Estimated by a model fitted to DFT

SrGeTeO6(0001) [P312] on a CaF2(111) [Fm-3m] substrate | ML-r²SCAN+rVV10 | work of separation: 0.32 J/m²
Sr(001) in contact with BiOCl(001) (matlockite structure) | ML-r²SCAN+rVV10 (remark: this method failed a lab check: a work of adhesion's change between two substrates) | work of separation: 0.82 J/m²